Formula; Functional; Remark; Work of separation [J/m²]
Pt(111)/spinel-structured MgGa2O4(001) interface; ML-r²SCAN+rVV10; this method failed a lab check; 1.03
NiAl(110)/scheelite-structured BaWO4(101) interface; ML-r²SCAN+rVV10; this method failed a lab check; 0.56
Cu3Au(111)/fluorite-structured SrF2(110) interface; ML-r²SCAN+rVV10; this method failed a lab check; 0.46
TiN(001)/HfO2(101) (tetragonal zirconia type) interface; ML-r²SCAN+rVV10; this method failed a lab check; 1.44
Na(110)/X2 oxyorthosilicate-structured Y2SiO5(001) interface; ML-r²SCAN+rVV10; this method failed a lab check; 0.71
Ru(0001)/N-ended ε-Fe2N-structured Ta2N(0001) interface; ML-r²SCAN+rVV10; this method failed a lab check; 3.07
CuZn(110)/β-YF3-structured YF3(010) interface; ML-r²SCAN+rVV10; this method failed a lab check; 0.32
Mo(110)/ruthenium diboride-structured RuB2(110) interface; ML-r²SCAN+rVV10; this method failed a lab check; 4.99
Cd(0001)/fluorite-structured CoSi2(111) interface; ML-r²SCAN+rVV10; this method failed a lab check; 1.61
Zn(0001)/lithium metasilicate-structured Li2SiO3(100) interface; ML-r²SCAN+rVV10; this method failed a lab check; 0.42
Sc(0001)/B-ended aluminium diboride-structured ScB2(0001) interface; ML-r²SCAN+rVV10; this method failed a lab check; 6.03
Al(111)/W-ended CuAl2-structured W2B(001) interface; ML-r²SCAN+rVV10; this method failed a lab check; 4.16
Ir(001)/orthorhombic perovskite-structured SrHfO3(001) interface; ML-r²SCAN+rVV10; this method failed a lab check; 1.99
Os(0001) on Pt2Si(101) (ThH2 structure); ML-r²SCAN+rVV10; this method failed a lab check; 3.48
Os(0001)/lithiophosphate-structured Li3PO4(010) interface; ML-r²SCAN+rVV10; this method failed a lab check; 0.76
Cr(110)/tugarinovite-structured MoO2(−101) interface; ML-r²SCAN+rVV10; this method failed a lab check; 3.04
Ir(111)/Ga-ended 211 MAX-structured Ti2GaC(0001) interface; ML-r²SCAN+rVV10; this method failed a lab check; 4.33
Cd(0001) on Pd2Si(10−11) (Fe2P structure); ML-r²SCAN+rVV10; this method failed a lab check; 1.73
Co(0001)/Mg-ended aluminium diboride-structured MgB2(0001) interface; ML-r²SCAN+rVV10; this method failed a lab check; 3.25
K(110)/V-ended A15-structured V3Si(111) interface; ML-r²SCAN+rVV10; this method failed a lab check; 1.06
TiN(001)/Sr-ended cubic perovskite-structured SrVO3(001) interface; ML-r²SCAN+rVV10; this method failed a lab check; 0.86
Pb(001)/W5Si3-structured W5Si3(101) interface; ML-r²SCAN+rVV10; this method failed a lab check; 1.76
Au(111)/SrO-ended cubic perovskite-structured SrTiO3(001) interface; ML-r²SCAN+rVV10; this method failed a lab check; 0.77
TiAl(101)/W-ended tungsten carbide-structured WC(0001) interface; ML-r²SCAN+rVV10; this method failed a lab check; 4.58
TiAl(101) on B-ended MgB2(10−14) (aluminium diboride structure); ML-r²SCAN+rVV10; this method failed a lab check; 2.99
Os(0001)/FeSi-structured RhSi(110) interface; ML-r²SCAN+rVV10; this method failed a lab check; 4.02
Rh(111) on Ti-ended Ti2AlC(0001) (211 MAX structure); ML-r²SCAN+rVV10; this method failed a lab check; 6.28
CuPd(110)/delafossite-structured CuAlO2(01−12) interface; ML-r²SCAN+rVV10; this method failed a lab check; 1.37
Ag(111)/CuAl2-structured W2B(101) interface; ML-r²SCAN+rVV10; this method failed a lab check; 2.88
Sb(0001)/Co2Si-structured Ni2Si(101) interface; ML-r²SCAN+rVV10; this method failed a lab check; 1.44
Zn(0001)/rock salt-structured CaO(110) interface; ML-r²SCAN+rVV10; this method failed a lab check; 1.39
CuZn(110) on TiO2(001) (anatase structure); ML-r²SCAN+rVV10; this method failed a lab check; 0.90